Surrogate-model predictions

## quartz (silicon dioxide) in P3$_2$21, Ba$_\text{Si}$-Ga$_\text{Si}$
estimated HSE results
remark: shallow levels aren't counted
(2+/+) thermodynamic transition level above the valence band edge: 0.16 eV

## B1 magnesia, Be$_\text{Mg}$-In$_\text{Mg}$
surrogate HSE results
remark: shallow levels aren't counted
(0/-) thermodynamic transition level below the conduction band edge: 0.55 eV

## ordered Hf$_{0.5}$Zr$_{0.5}$O$_2$ in Pc, Ca$_\text{Hf}$-W$_\text{Hf}$, an ordered alloy
ML-predicted HSE results
E$_b$ (energy released on pairing) for Ca$_\text{Hf}$ (q = -2) + W$_\text{Hf}$ (q = +2) → (Ca$_\text{Hf}$–W$_\text{Hf}$) (q = 0): 0.86 eV

## β-silicon nitride, As$_\text{N}$-V$_\text{Si}$
ML-predicted HSE results
remark: shallow levels aren't counted
(2-/3-) thermodynamic transition level above the valence band edge: 4.29 eV

## α-aluminium oxide, Nb$_\text{Al}$-Cr$_\text{i}$
ML-HSE results
remark: shallow levels aren't counted
(+/0) thermodynamic transition level above the valence band edge: 5.13 eV

## c-indium sesquioxide, Ca$_\text{In}$-Ca$_\text{In}$
ML-predicted HSE results
remark: shallow levels aren't counted
(+/0) thermodynamic transition level above the valence band edge: 0.64 eV

## A-lanthanum(III) oxide, Ge$_\text{La}$-Mn$_\text{La}$
estimated HSE results
E$_b$ (energy released on pairing) for neutral pair from neutral constituents: 1.94 eV

## monoclinic hafnium dioxide in P2$_1$/c, N$_\text{O}$-Be$_\text{i}$
surrogate HSE results
E$_b$ (energy released on pairing) for neutral pair from neutral constituents: 3.01 eV

## zinc-blende gallium(III) arsenide in F$\bar{4}$3m, Ti$_\text{Ga}$-Zn$_\text{Ga}$
ML-estimated HSE results
E$_b$ (energy released on pairing) for Ti$_\text{Ga}$ (q = 0) + Zn$_\text{Ga}$ (q = -1) → (Ti$_\text{Ga}$–Zn$_\text{Ga}$) (q = -1): 0.04 eV

## rutile germanium oxide in P4$_2$/mnm, Se$_\text{O}$-Ti$_\text{Ge}$
surrogate HSE results
remark: shallow levels aren't counted
(4+/2+) thermodynamic transition level above the valence band edge: 0.35 eV

## monoclinic zirconium oxide, B$_\text{Zr}$-Sn$_\text{Zr}$
estimated HSE results
remark: shallow levels aren't counted
(0/-) thermodynamic transition level above the valence band edge: 1.04 eV

## zincite (zinc(II) oxide), Nb$_\text{Zn}$-Li$_\text{i}$
surrogate HSE results
E$_b$ (energy released on pairing) for Nb$_\text{Zn}$ (q = +1) + Li$_\text{i}$ (q = +1) → (Nb$_\text{Zn}$–Li$_\text{i}$) (q = +2): -0.47 eV

## wurtzite aluminum nitride, O$_\text{N}$-Mn$_\text{i}$
surrogate HSE results
E$_b$ (energy released on pairing) for neutral pair from neutral constituents: 1.22 eV

## h-boron nitride, B$_\text{N}$-Hf$_\text{B}$
ML-predicted HSE results
E$_b$ (energy released on pairing) for B$_\text{N}$ (q = -1) + Hf$_\text{B}$ (q = 0) → (B$_\text{N}$–Hf$_\text{B}$) (q = -1): 2.95 eV

## rutile stannic oxide in P4$_2$/mnm, S$_\text{O}$-W$_\text{Sn}$
ML-HSE results
E$_b$ (energy released on pairing) for S$_\text{O}$ (q = +4) + W$_\text{Sn}$ (q = +2) → (S$_\text{O}$–W$_\text{Sn}$) (q = +6): -1.92 eV

## diamond cubic silicon, H$_\text{i}$-Mn$_\text{i}$
surrogate HSE results
remark: shallow levels aren't counted
(+/0) thermodynamic transition level below the conduction band edge: 0.47 eV